ML estimates for known or invented materials (not first-principles results)

Cd1 Ga1 O4 Rh1 [P-1] by ML-r2SCAN => electron density of states mass 0.45 m_e
Al1 Ga4 Hg2 Mg1 Sb1 Te9 [I-4] by ML-r2SCAN+rVV10 => Debye temperature of the mean phonon frequency 245 K